Machine-learning estimates, not calculations

[estimated HSE06] anatase TiO2 (space group I41/amd), Mn_i–Mg_Ti pair: pair binding energy (positive means attraction) for Mg_Ti²⁻ + Mn_i⁺ -> (Mg_Ti-Mn_i)⁻ = 0.53 eV